tetragonal CaAlAg₆ (P4/mmm, no. 123) by ML-DFT (r2SCAN) → Im ε_inter at ħω = 1.5 eV 15
Ni3C (R-3c) by ML-DFT (r2SCAN) → Debye temperature from the mean phonon frequency 573 K
monoclinic Ga₂Te₂PdSe₂ (P2₁/c, no. 14) by ML-DFT (r2SCAN) → largest gap in the phonon spectrum 15 1/cm
trigonal Hf₄Ge₂C₃ (P3̄m1, no. 164) by ML-DFT (r2SCAN) → cohesive energy 7.0 eV per atom